A machine-learned model estimated all of the following values to approximate the stated functional; they are not calculations or measurements. Some random noise has been added.

Modelling a substitutional N atom at the junction of NbCr2 and Si(111) (remark: an idealized interface) with ML-r2SCAN, one finds that the segregation energy (energy change on moving the dopant from inside the semiconductor to its most stable interface site) is -1.7 eV.
[ML-r2SCAN] The energy of segregation (dopant at the optimal interface site minus dopant in the semiconductor) for TiAl (L10) on Si(001) with C substituting for Si at the interface (remark: an idealized interface) is -1.2 eV.
Going by ML-r2SCAN, the segregation energy for one P atom in place of a host Si atom in the interfacial region of PtSn4/SiGe(110) (remark: an idealized interface) should be about -1.4 eV.
[ML-r2SCAN] The interface segregation energy for the B-on-Si substitution at the plane of contact between ScB2 and Si(001) (remark: an idealized interface) is about -1.2 eV.
Here the best-site segregation energy for interstitial Ru in the interfacial region of Pd2Ge/Si(111) (remark: an idealized interface) is given by ML-r2SCAN as -1.5 eV.
In the case of P on the Ge sublattice at an interface site in the Au/Ge(001) stack (remark: an idealized interface), the energy of segregation (dopant at the optimal interface site minus dopant in the semiconductor) from ML-r2SCAN is about -1.4 eV.
Evaluating the interfacial dopant segregation energy for the N_Si substitutional defect at the plane of contact between Cu3Se2 (relaxed from COD 9009856) and Si(110) (remark: an idealized interface) with ML-r2SCAN gives about -2.8 eV.
Using ML-r2SCAN, we find that the segregation energy per dopant atom for the N-on-Si substitution at the interface between V and SiGe(001) (remark: an idealized interface) is -3.83 eV.
ML-r2SCAN interface segregation energy for the Au interstitial at the interface that Ge(111) forms with Au (fcc) (remark: an idealized interface): -1.40 eV.
For the segregation energy per dopant atom of V2C (relaxed from COD 1533881) on Si(001) with one N atom in place of a host Si atom at the interface (remark: an idealized interface), ML-r2SCAN yields -2.5 eV.
Within ML-r2SCAN, the bulk-to-interface segregation energy for a single Ni interstitial in the interfacial region of Sn/Si(001) (remark: an idealized interface) comes to about -1.0 eV.
The table lists the ML-r2SCAN bulk-to-interface transfer energy (dopant energy at the best interface site minus that in the semiconductor) for C substituting for Ge in the interfacial region of Hf3Rh5/Ge(001) (remark: an idealized interface) as -1.1 eV.
Turning to one Co atom in an interstitial position at an interface site in the Er5Si3 (Mn5Si3 type)/Si(001) stack (remark: an idealized interface), the ML-r2SCAN segregation energy amounts to -1.7 eV.
Using ML-r2SCAN, we find that the interface segregation energy for substitutional C on the Ge site at the plane of contact between LaZn5 (relaxed from COD 2233312) and Ge(001) (remark: an idealized interface) is -0.6 eV.
Our ML-r2SCAN estimate of the segregation energy per atom (most stable interface position minus a position inside the semiconductor) for Au at an interstitial site at an interface site in the ScGe/SiGe(001) stack (remark: an idealized interface) is -1.4 eV.
In the case of the Zr5Ge3 (Mn5Si3 type)/Ge(110) heterointerface hosting substitutional As on the Ge site (remark: an idealized interface), the solute segregation energy (energy with the dopant at its preferred interface site less that with it in the semiconductor) from ML-r2SCAN is -1.40 eV.
With ML-r2SCAN, the best-site segregation energy for an extra C atom between lattice sites in the interfacial region of ZrNi2Si2 (relaxed from COD 1530965)/Si(001) (remark: an idealized interface) is about -2.1 eV.
